# Neural-network predictions for known or invented materials (not first-principles results)

Sc₄NiCr₂Mg (space group P4̄3m) was studied in ML-r2SCAN, where its bulk modulus of elasticity equals 71 GPa.
Within ML-r2SCAN, NdTaN₂ (space group Pnma) is found to have a R(450 nm) of 32.6 %.
DyBi₂O₄F (space group P4/mmm) was studied in ML-r2SCAN, where its mean longitudinal optical phonon energy equals 50.6 meV.
Fe₃₁Co (space group Fm3̄m) was studied in ML-r2SCAN, where its cohesive energy equals 4.65 eV atom⁻¹.
CsAgSnF6 (space group P312) was studied in ML-r2SCAN + SOC, where its conduction-band spin-splitting coefficient α equals 0.0487 eV Å.
Within ML-r2SCAN shifted to the HSE06 gap + SOC, Ca2BiInSe5 (space group Cmc21) is found to have a lowest photon energy with direct absorption coefficient α_dir ≥ 10 μm⁻¹ of 2.22 eV.
SrGa2Te2Se2 (space group Cccm) was studied in ML-r2SCAN+rVV10 and r2SCAN, where its frequency of the highest polar LO mode equals 262 1/cm.
Within ML-r2SCAN, YMn2Ca4 (space group Immm) is found to have a vibrational free energy at 100 K of 17.2 meV atom⁻¹.
AsAu₅ (space group Cmmm) was studied in ML-r2SCAN, where its absorption cross section per unit volume of a small sphere in water from 700 to 1350 nm equals 3.66 μm²/μm³.
Within ML-r2SCAN, NiMoGaAl (space group P4mm) is found to have a reflectance at the dip of 46.3 %.
Cs2Au4In3Sn (space group P-4m2) was studied in ML-r2SCAN, where its maximum plasma frequency equals 4.75 eV.
Within ML-r2SCAN shifted to the HSE06 gap, Sm₃MnGaS₇ (space group P6₃) is found to have a ν_d of 12.2.
Within ML-r2SCAN, Zr₅Rh₄Ag (space group P4/mmm) is found to have an elastic tensor component C44 of 39.3 GPa.
Within ML-r2SCAN+rVV10, SnGeTeS (space group I41md) is found to have a maximum phonon gap of 24 1/cm.
Within ML-r2SCAN+rVV10 shifted to the HSE06 gap, C₃₀Ca₂₂N₈O₂ (space group Pmc2₁) is found to have a lowest photon energy with direct absorption coefficient α_dir ≥ 10 μm⁻¹ of 2.79 eV.
SrGePt2Zn2 (space group P-3m1) was studied in ML-r2SCAN, where its solar absorptance of an opaque sample equals 36.7 %.
Within ML-r2SCAN, Sb2RhPb (space group F-43m) is found to have a R(633 nm) of 58.4 %.
Y₄ZrTaFe₆ (space group R3̄m) was studied in ML-r2SCAN, where its bandgap calculated with spin–orbit coupling (SOC) equals 0.00 eV.
Within ML-r2SCAN, Ca3Ru2Ga9 (space group Immm) is found to have an electronic DOS at the Fermi energy of 0.408 per eV per atom.
Ba3MnGe6N6O7 (space group R-3c) was studied in ML-r2SCAN, where its electronic polarizability volume equals 40.7 Å³ per formula unit.
Within ML-r2SCAN, ZnAu₂F₈ (space group P2₁/c) is found to have a vibrational free energy at 100 K of 46.4 meV atom⁻¹.
Within ML-r2SCAN+rVV10, Sb₄Te₁₅As₆ (space group P2₁2₁2₁) is found to have a mean atomic volume of 32.9 Å^3/atom.
Ca₁₆Mg₇WBi₁₆ (space group P1) was studied in ML-r2SCAN and r2SCAN+rVV10, where its electronic polarizability volume equals 85 Å³ per formula unit.
Ca2BiSe2(AsSe4) (space group Cmc21) (at 300 K) was studied in ML-r2SCAN, where its 50% thermal conductivity accumulation frequency equals 26.2 1/cm.